Estimates for ideal, clean interfaces

Ba3SnO(110) (Pm-3m)/CoGa(110) (Pm-3m) interface by surrogate r2SCAN+rVV10 → interface separation energy 1.11 J m-2
Ag(100) (Fm-3m)/CoSi2(111) (Fm-3m) interface by surrogate r2SCAN+rVV10 → interface separation energy 2.19 J m-2
NbIr(101) (P4/mmm)/NbIr3(111) (Pm-3m) interface by surrogate r2SCAN+rVV10 → interface separation energy 5.86 J m-2
Fm-3m Co(100) on P4/nmm ZrSiSe(001) by surrogate r2SCAN+rVV10 → interface separation energy 1.83 J m-2
Ag(001) on a WB(110) substrate by surrogate r2SCAN+rVV10 (remark: this method has passed no lab check, and failed one on pairs that react) → work of interfacial separation per unit area 2.18 J m-2
I4/mcm Ta5Ge3(110) on P-62m Pd2Si(11-21) by surrogate r2SCAN+rVV10 → interface separation energy 3.58 J m-2
TiAl(101) on a Si-terminated Mo3Si(110) substrate by surrogate r2SCAN+rVV10 (remark: this method has passed no lab check, and failed one on pairs that react) → work of interfacial separation per unit area 3.56 J m-2
R-3m Pt2Te3(0001) on I4/mcm Hf2Si(101) by surrogate r2SCAN+rVV10 → interface separation energy 1.52 J m-2
WSi2(101) (I4/mmm)/Ti2GaC(0001) (P63/mmc) interface by surrogate r2SCAN+rVV10 → interface separation energy 4.37 J m-2
CoB(110) (Pnma)/Gd2BiO2(103) (I4/mmm) interface by surrogate r2SCAN+rVV10 → interface separation energy 2.09 J m-2
BaAg5(0001) (P6/mmm)/SrAg5(0001) (P6/mmm) interface by surrogate r2SCAN+rVV10 → interface separation energy 2.11 J m-2
RbTbSe2(11-20) (R-3m)/SrMg2Sb2(0001) (P-3m1) interface by surrogate r2SCAN+rVV10 → interface separation energy 0.71 J m-2